Approximate values from a learned model for real and hypothetical materials:

A Te<sub>Ga</sub> center in Ga<sub>2</sub>Te<sub>3</sub> (gallium(III) telluride) (Cc, no. 9) was studied in ML-HSE06 (remark: further charges may be stable), where its trap level E<sub>t</sub> − E<sub>v</sub> (+/0) equals 0.32 eV. A H<sub>i</sub> center in Ca1 S3 Sr2 (P-3m1, no. 164) was studied in ML-HSE06 (remark: further charges may be stable), where its trap level E<sub>t</sub> − E<sub>v</sub> (+/0) equals 2.20 eV.